Neural-network predictions for known or invented materials

formula	space group	functional	maximum plasma energy ħω_p [eV]
ZrCo₆Si₄	P-6m2, hexagonal	ML-r2SCAN	2.18
Hf₂Cr₃As₂	C2/m, monoclinic	ML-r2SCAN	2.14
YNiGa₂	Cmmm, orthorhombic	ML-r2SCAN	5.83
Mg₃NRh₄	R-3m, rhombohedral	ML-r2SCAN	4.94
HfCoSn	Cmcm	ML-r2SCAN	3.75
BaCuY₄	Cmcm, orthorhombic	ML-r2SCAN	2.22
LiMo₆Th₈	R-3, rhombohedral	ML-r2SCAN	2.35
Y₂Ru₂Al	Cmce, orthorhombic	ML-r2SCAN	3.51
YbTi₉Al₂Ge₃P₂	Cmm2, orthorhombic	ML-r2SCAN	2.75
TaNb8Al21Ga7Au	Imma	ML-r2SCAN	3.01
Ba2Ag2Ga	C2/m	ML-r2SCAN	2.68
PdNi₃Ga₂	C2/m, monoclinic	ML-r2SCAN	4.72
YHfAl₂	P4/mmm, tetragonal	ML-r2SCAN	4.48
Y₆Cu₂Ag	Immm, orthorhombic	ML-r2SCAN	1.79
ZrNb₂Mn₉	R-3m, rhombohedral	ML-r2SCAN	1.31
MgAu₂Al₂	P2₁/m, monoclinic	ML-r2SCAN	6.37
CaIrGa₅	P4/mmm, tetragonal	ML-r2SCAN	5.39
ordered CoGe₀.₅Si₁.₅	R-3m, rhombohedral	ML-r2SCAN	5.84
MgPd4Al3	R-3m	ML-r2SCAN	7.55
Ca3La2Pd2	C2/m	ML-r2SCAN	2.47
La₃Cu₄Ru₄F₂	I4/mmm, tetragonal	ML-r2SCAN	3.43
Sc2TiZn	Cmcm	ML-r2SCAN	1.90
Ni₂Pt₃Y	Pnma, orthorhombic	ML-r2SCAN	3.58
SrCaSn2	R3m	ML-r²SCAN+rVV10	2.10